formula, space group, system, functional, remark, result
C1 In6 La2, "P6/mmm, #191", -, ML-r2SCAN meta-GGA, -, ΔEf -0.37 eV per atom
Au4 La2 Pt3, "Fmmm, #69", "point defect V_Au^{0}, Au-rich limit", ML-r2SCAN meta-GGA, -, defect formation energy 0.74 eV
Cu3 O5 Sn2, "P2_1/c, #14", -, ML-r2SCAN meta-GGA, -, ħω_p 1.67 eV
Ir2 O7 Tl2, "P-1, #2", -, ML-r²SCAN+rVV10, -, K0 121 GPa
Cu1 S5 Sc7(110) surface, "Cmcm, #63", -, ML-r2SCAN meta-GGA, -, E_vac − EF 3.18 eV
Ag1 B7 Ba10 Se21, "P4_122, #91", -, ML-r²SCAN+rVV10, -, mh 2.73 m₀
Li3OsCl6, P-1, -, ML-r²SCAN+U, -, mh 6.0 m₀
a-(B2O3)0.72(Al2O3)0.28, -, -, ML-r²SCAN with HSE06's shift, a learned potential made the glass; this method failed a lab check, estimated Tauc-plot optical bandgap 7.27 eV
MgSiBi4S9, P21, -, ML-r²SCAN and r²SCAN+rVV10, -, high-frequency dielectric constant ε∞ 8.4
As4 Eu1 Li3 P2 Si2, "Cc, #9", -, ML-r2SCAN meta-GGA, -, mh 2.50 m₀
thallium (0001) on a lithium niobate-type lithium tantalate (11−20) substrate, -, -, ML-r²SCAN+rVV10, this method failed a lab check, interfacial work of separation 0.44 J/m²
Mg2 O3 Zn1, "Cc, #9", "single Zn ↔ Mg site swap, charge: 0", ML-r2SCAN meta-GGA, -, formation energy of a close antisite pair 0.00 eV
C3 Re1 Ta4(10-11) surface, "P-6m2, #187", -, ML-r2SCAN meta-GGA, -, surface energy 2.95 J/m²
Bi1 Pd1 Rh1(101) surface, "Pnma, #62", -, ML-DFT (PBEsol), -, E_vac − EF 4.44 eV
tetragonal FeNi (101) contact to chalcopyrite magnesium germanium phosphide (001), -, -, ML-r²SCAN+rVV10 with HSE06 band edges, this method failed a lab check, Schottky barrier to the conduction band 1.25 eV
Ge1 N1 O2(001) surface, "P2/m, #10", from the bulk band edges, ML-r2SCAN meta-GGA, -, E_vac − E_VBM 7.62 eV
cubic ScPd3 (110)/normal spinel magnesium indium sulfide (100) junction, -, -, ML-r²SCAN+rVV10, this method failed a lab check, interfacial work of separation 2.12 J/m²
ordered ZnTe0.25S0.75, "R3m, #160", point defect Te_Zn, ML-HSE06 hybrid DFT, further charges may be stable, (-/0) level relative to the valence band maximum 0.93 eV
Li6 S9 Se2 Zr4, "Pmn2_1, #31", -, ML-r2SCAN meta-GGA, -, mh 0.78 m₀
Gd1 I3, "P6_3/mmc, #194", -, ML-r²SCAN+rVV10, -, estimated energy band gap 1.71 eV
P2 Ra1 Th1, "R-3m, #166", point defect Fe_Ra, ML-r²SCAN+rVV10 with HSE06 band edges, further charges may be stable, (-/0) level relative to the valence band maximum 0.74 eV
Ag2 S2 Se1 Si1, "C2/m, #12", -, ML-HSEsol, without LO-TO splitting, ω_max(Γ) 581 cm⁻¹
Cs4Fe3AuAl3H18, #10, N-for-Au substitution, ML-HSE06 hybrid DFT, further charges may be stable, (-/0) level relative to the valence band maximum 2.29 eV
"junction between Sr0.5Ca0.5TiO3 and Ba0.5Pb0.5TiO3, pseudomorphic on KTaO3(001)", -, -, an ML model of a dielectric-dependent hybrid + spin-orbit coupling, this method failed a lab check, valence band offset ΔEv (positive if lower in Ba0.5Pb0.5TiO3) -0.73 eV